Machine-learning estimates, not calculations

We ran ML-estimated HSE06 on Sn on the Zr sublattice and F substituting for O side by side in monoclinic ZrO2 and found that its binding energy (positive if they attract) (Fermi level at mid-gap) is 0.08 eV.